According to ML-DFT-r2SCAN, InAg2O2 (space group No. 166) has a Debye temperature of 244 K.
According to ML-DFT-r2SCAN, FeNiPtGa (space group F-43m) has a Debye temperature of 227 K.
At the ML-DFT-r2SCAN level, PtRhMo2 (space group No. 166) shows a Debye temperature of 447 K.
According to ML-r2SCAN+U, MoN2 (space group P42/mnm) has a Debye temperature of 778 K.
At the ML-DFT-r2SCAN level, Li2MgGeBPO7 (space group P-1) shows a Debye temperature of 533 K.
According to ML-r2SCAN+U, ZnFeO5Sb (space group No. 19) has a Debye temperature of 451 K.
According to ML-r2SCAN+rVV10, RhNbSe4 (space group No. 31) has a Debye temperature of 211 K.
According to ML-DFT-r2SCAN, Y2NaSi6 (space group No. 164) has a Debye temperature of 393 K.
According to ML-DFT-r2SCAN, Ga3SnSb2Pd12 (space group No. 62) has a Debye temperature of 264 K.
According to ML-DFT-r2SCAN, SnGa2MgCa (space group No. 119) has a Debye temperature of 248 K.
According to ML-DFT-r2SCAN, La3Ru3Si4 (space group No. 38) has a Debye temperature of 333 K.
At the ML-DFT-r2SCAN level, PaPtMnO6 (space group No. 15) shows a Debye temperature of 389 K.
At the ML-DFT-r2SCAN level, NiSc3 (space group No. 221) shows a Debye temperature of 315 K.
According to ML-r2SCAN+rVV10, Bi6IrPd (space group No. 148) has a Debye temperature of 134 K.
According to ML-DFT-r2SCAN, Sn3AuRh4Sc2 (space group No. 115) has a Debye temperature of 220 K.
At the ML-r2SCAN+rVV10 level, C9H8N2O7S (space group P21/c) shows a Debye temperature of 327 K.
According to ML-r2SCAN+U, FeNaAs2O7 (space group No. 14) has a Debye temperature of 447 K.
According to ML-DFT-r2SCAN, Rh3CoAs4 (space group No. 6) has a Debye temperature of 377 K.
According to ML-DFT-r2SCAN, Ni6WNb (space group No. 25) has a Debye temperature of 432 K.
According to ML-DFT-r2SCAN, Ca4Sr2Ba (space group No. 42) has a Debye temperature of 147 K.
According to ML-DFT-r2SCAN, SnPd2La2As (space group No. 187) has a Debye temperature of 226 K.
According to ML-DFT-r2SCAN, Ru2WP12 (space group No. 60) has a Debye temperature of 636 K.
At the ML-r2SCAN+rVV10 level, RbLaZnTe3 (space group Cmcm) shows a Debye temperature of 138 K.
According to ML-DFT-r2SCAN, MgTi2 (space group No. 62) has a Debye temperature of 422 K.
According to ML-DFT-r2SCAN, AuZn4Hf (space group No. 216) has a Debye temperature of 266 K.
At the ML-DFT-r2SCAN level, Pt2CoTi5 (space group No. 115) shows a Debye temperature of 375 K.
At the ML-r2SCAN+rVV10 level, C12H30O24In2 (space group No. 2) shows a Debye temperature of 370 K.
At the ML-DFT-r2SCAN level, NdK3Si2O7 (space group No. 193) shows a Debye temperature of 442 K.
At the ML-DFT-r2SCAN level, Ca2Sr5 (space group No. 12) shows a Debye temperature of 144 K.
At the ML-r2SCAN+rVV10 level, Sr6TeSe2S3 (space group No. 12) shows a Debye temperature of 288 K.
At the ML-DFT-r2SCAN level, Pt2AlSi2 (space group No. 139) shows a Debye temperature of 235 K.
According to ML-r2SCAN+rVV10, AgGa3As2Se2 (space group P-4m2) has a Debye temperature of 259 K.